Output of a DFT surrogate for possibly hypothetical materials

According to ML-DFT-r2SCAN, TiCo2Si3Ag2 (Pn-3, no. 201) (remark: without LO-TO splitting) has a highest zone-center phonon frequency of 404 cm-1. According to ML-DFT-r2SCAN, Sr3TbRhS6 (R-3c, no. 167) has a static dielectric constant of 14. According to an ML model of the study of adsorption in HSE06+D4 (starting from r2SCAN's structures), a (111) slab of BaSrCuGe2Si (Fmmm, no. 69) has an adsorption energy of C by HSE06+D4 of 3.4 eV. According to an ML model of a dielectric-dependent hybrid+SOC, the β-(In0.25Ga0.75)2O3–β-Al0.5In0.25Ga1.25O3 heterointerface, coherently strained to (001)-oriented β-Ga2O3 (remark: this method failed a lab check) has an electron barrier from the first layer into the second of 0.5 eV. At the ML-r2SCAN with HSE06 band edges level, a praseodymium atom occupying a phosphorus lattice site (Pr_P) in FeP2 (Pnnm, no. 58) (in the growth limit that most favours this defect) (remark: further charges may be stable) shows a formation energy with Fermi level in mid gap of 5.3 eV. According to ML-HSE06, on the structure from r2SCAN+U, Na4GaSbO6 (C2, no. 5) has an electronic permittivity of 3.0. At the ML-DFT-r2SCAN level, Sc2MgAl (Aea2, no. 41) shows a bulk modulus of 63 GPa. According to ML-DFT-r2SCAN, Sr6Zr5Se11S5 (Imm2) (remark: without LO-TO splitting) has a highest zone-center phonon frequency of 370 cm-1. At the ML-DFT-r2SCAN level, amorphous Al70Ta13La11Ti6 oxide (remark: a learned potential made the glass) shows an estimated gap with tail states of 3.5 eV. According to ML-DFT-r2SCAN, LaO2Au4Sn (R-3m, no. 166) has a plasma frequency of 3.8 eV. At the ML-r2SCAN+rVV10 level, the SrF2(111) [Fm-3m]/BaSnO3(100) [Pm-3m] interface, coincidence cell 2 (remark: this method failed a lab check) shows a work of separation of 0.8 J/m². At the ML-DFT-r2SCAN level, amorphous Bi-Ga-Te-Ca-O (cation ratio Bi:Ga:Te:Ca = 37:31:23:9) (remark: a learned potential made the glass) shows a static dielectric constant of 19. At the ML-r2SCAN+rVV10 with HSE06 band edges level, Si(100) [Fd-3m] contacted by MgCu2(110) [Fd-3m] (remark: this method failed a lab check) shows an electron barrier of 0.5 eV. According to ML-DFT-HSE06, Ca2Ti4Cd4Cl2O9F8 (C2/c, no. 15) has an electronic permittivity of 3.5. At the ML-DFT-r2SCAN level, Fr3Zn2F7 (I4/mmm, no. 139) shows a hole mass of 3.2 m_e. According to ML-DFT-r2SCAN, Mg3Zn4Sn6Pt8 (I-43d, no. 220) has a plasma frequency of 3.7 eV. At the ML-DFT-HSE06 level, Eu4AgSb2I3 (P3) shows an estimated band gap of 0.7 eV. At the ML-DFT-r2SCAN level, LuZrO3F (Pc) shows a hole mass of 3.0 m_e. At the ML-DFT-HSE06 level, KLa3In2SnTe8 (P21, no. 4) shows an estimated band gap of 0.9 eV. At the ML-DFT-r2SCAN level, SrAl2GeSiO8 (P21/c, no. 14) shows an electronic permittivity by r2SCAN of 2.6. At the ML-r2SCAN+rVV10 level, the MgSiN2(120) [Pna21]/NaLuS2(0001) [R-3m] interface (remark: this method failed a lab check) shows a work of separation of 0.6 J/m². At the ML-r2SCAN+rVV10 level, amorphous Al-Pb-O (cation ratio Al:Pb = 63:37) (remark: a learned potential made the glass) shows a formation energy of -2.6 eV/atom. According to ML-r2SCAN+rVV10, the TaAs(001) [I41md]/Co(100) [Fm-3m] interface (remark: this method failed a lab check) has a work of separation of 4.7 J/m². At the ML-DFT-r2SCAN level, HgNb4Te3 (Cmce) shows a phonon-limited resistivity at 300 K of 130 μΩ cm. According to ML-r2SCAN+rVV10 with HSE06 band edges, AgIn5Se8(001) [P-42m] contacted by Ir(110) [Fm-3m] (remark: this method failed a lab check) has an electron barrier of 0.5 eV. At the ML-DFT-r2SCAN level, PdW4Si3 (I4/mcm, no. 140) shows a bulk modulus of 265 GPa. According to ML-RPBE, a (100) slab of TaNi4Pb (F-43m, no. 216) has an adsorption energy of H by RPBE of -0.6 eV. According to ML-DFT-r2SCAN, As2F7 (Imma, no. 74) has a formation energy of -2.2 eV/atom. According to ML-DFT-r2SCAN, La2YFe9B18 (Pm, no. 6) has a shear modulus of 162 GPa. According to ML-DFT-r2SCAN, SrMg4Pt (Pmma, no. 51) has a shear modulus of 22 GPa. According to ML-DFT-r2SCAN, a film of Ta3Tc on amorphous HfO2 (remark: a learned potential made the glass; this method failed a lab check) has an effective work function of 3.8 eV. At the ML-r2SCAN+rVV10 with HSE06 band edges level, single-layer TiS3/Bi(0001) (remark: this method failed a lab check) shows an electron barrier of 0.2 eV.